{"formula": "BaCu6Si2", "sg": "Cmcm", "xc": "ML-r2SCAN", "modulus of rigidity [GPa]": 42.5}
{"formula": "ZrNbAl3Ni3", "sg": "P2", "xc": "ML-r2SCAN+rVV10", "modulus of rigidity [GPa]": 78}
{"formula": "Zn4Ta2O9", "sg": "P-3c1", "xc": "ML-r2SCAN+rVV10", "ΔEf [eV per atom]": -2.35}
{"formula": "amorphous B0.8Ti0.2O1.6 on Si3Ge", "xc": "ML-r2SCAN with hybrid band edges", "remark": "a learned potential made the glass; this method failed a lab check", "conduction band offset ΔEc (positive if lower in Si₃Ge) [eV]": 1.81}
{"formula": "film of TiW(110) [Fd3̄m] [bcc (110)] on CdS(110) [F4̄3m]", "xc": "ML-r2SCAN+rVV10 with HSE06 band edges", "remark": "this method failed a lab check", "electron barrier height [eV]": -0.20}
{"formula": "TeS₂", "sg": "P2₁/c, No. 14", "case": "(001) surface, from the bulk band edges", "xc": "ML-HSE06", "E_vac − E_VBM [eV]": 5.73}
{"formula": "Mo(100) [Im3̄m] grown on Cu₂SiS₃(010) [Cc]", "xc": "ML-r2SCAN+rVV10", "remark": "this method failed a lab check", "work of interfacial separation [J m⁻²]": 3.09}
{"formula": "Mg₂TeS", "sg": "R3m, No. 160", "case": "Li atom occupying a Mg lattice site, under the most favorable growth conditions for the defect", "xc": "ML-r2SCAN+rVV10 with HSE06 band edges", "remark": "further charges may be stable", "defect formation energy at mid-gap [eV]": 0.18}
{"formula": "Si₂Ni₄Ag₂BPd₁₈", "sg": "Fm3̄m, No. 225", "xc": "ML-r2SCAN", "predicted bandgap energy [eV]": 0.00}
{"formula": "Ba3La on amorphous SiO2", "xc": "ML-r2SCAN", "remark": "a learned potential made the glass", "unrelaxed interfacial separation energy per unit area [J m⁻²]": 3.13}
{"formula": "KNbO2(SeO3)Cl", "sg": "P21/c", "case": "(011) surface, from the bulk band edges", "xc": "ML-HSE06", "E_vac − E_VBM [eV]": 8.02}
{"formula": "PtSn₄", "sg": "Imma, No. 74", "xc": "ML-r2SCAN", "plasma energy [eV]": 4.45}
{"formula": "Ba₇Cd₂Zn₄Hf₄O₂₁", "sg": "C2/m, No. 12", "xc": "ML-r2SCAN", "ε_elec from r2SCAN": 4.24}
{"formula": "Bi4Ti3O12", "sg": "I4/mmm", "xc": "ML-r2SCAN", "bulk modulus [GPa]": 142}
{"formula": "Rb₆TcP₄", "sg": "P6₃mc, No. 186", "case": "(101̄0) surface", "xc": "ML-r2SCAN+rVV10", "γ_surf [J m⁻²]": 0.27}
{"formula": "CaF₂(110) [Fm3̄m] grown on RbI(100) [Fm3̄m], lattice match 3", "xc": "ML-r2SCAN+rVV10", "remark": "this method failed a lab check", "work of interfacial separation [J m⁻²]": 0.28}